Estimates, from a fitted model

For each compound: ML-estimated a-axis lattice constant [Å]; ML-estimated thermal conductivity [W/(m K)]; ML-estimated enthalpy of formation ΔH_f [eV/atom]; ML-estimated Debye temperature [K]; ML-estimated average volume per atom [Å³ per atom]
NO14 (space group R-3m): 8.5 1.54 0.11 225 14.6
Ce3InN0.9016As0.0184 (space group Pm-3m): 4.99 4.37 -0.97 233 26
TbMgTl (space group P-62m): 7.5 2.13 -0.43 251 25
SrHo4Ni (space group F-43m): 12.8 0.79 -0.19 171 30
Mo2AlC (space group P63/mmc): 2.95 27.7 -0.23 514 13.0
LiAu2.7Ni0.3 (space group Pm-3m): 5.45 54 -0.29 197 15.3
YCoSn3 (space group I4mm): 5.23 14.3 -0.46 258 22
HfAu3 (space group Pm-3m): 4.15 37.1 -0.52 217 17.6
ZrB1.92Sb0.08 (space group P6/mmm): 3.37 77 -1.01 841 10.6
HfSeO (space group P4/nmm): 4.04 4.19 -2.66 318 16.1
PrV4Sb (space group P6/mmm): 5.46 5.3 -0.34 315 17.9
SrMg2P2 (space group P-3m1): 4.33 6.8 -1.13 423 23
MgFeCr4O8 (space group I-4m2): 7.9 6.5 -2.38 587 10.5
ErAl4Ge2P (space group R-3m): 4.16 17.5 -0.48 361 20
CoMnF6 (space group R-3): 4.98 2.79 -2.43 383 12.0
Zn0.5185Ni0.0915Mn0.45Fe1.94O4 (space group Fd-3m): 8.9 5.6 -1.78 524 10.8
Na2MoI6 (space group P42212): 8.6 0.70 -0.78 113 37
Co22.8Ge0.2B6 (space group Fm-3m): 10.4 12.9 -0.16 468 9.8
Ba17Ho16Ni8Pt4Se57 (space group I4/m): 11.3 0.81 -1.69 209 26
Mg3Si3Ag2 (space group P42/nnm): 6.26 26.8 -0.13 372 18.2
Ca0.32La0.68Nb0.702As2Rh0.298 (space group I4/mmm): 4.68 2.82 -1.07 285 22
DyAlSi (space group P63/mmc): 4.29 22.6 -0.65 412 19.5
SmAgGe (space group P-62m): 7.1 1.94 -0.69 305 21
Ni4B6O13 (space group I-43m): 9.6 11.5 -2.23 792 8.6